Surrogate-model predictions

Crystal; Symmetry; Case; Theory; Remark; Result
alpha-quartz GeO2; P3121; Ti on Ge's site next to W on Ge's site; ML-HSE06; shallow levels aren't counted; ε(2+/1+) − Ev 2.88 eV
4H-SiC; -; Cl–Be complex (Cl_C–Beᵢ); estimated HSE06; shallow levels aren't counted; ε(5+/3+) − Ev 0.43 eV